{"compound": "BiCuTeO6", "space_group": "P2/c", "method": "ML-DFT (r2SCAN)", "estimated band gap [eV]": 0.44}
{"compound": "triclinic Ca5(AsO4)3F apatite", "method": "ML-DFT (r2SCAN)", "estimated band gap [eV]": 4.99}